* ZrAs2O7 in Pnnm: ML-r2SCAN meta-GGA high-frequency dielectric constant ε_∞ (r2SCAN) 2.94
* hexagonal Mg2Li3C6O6N6F in P63/m: ML-r2SCAN meta-GGA optical permittivity ε_opt 2.87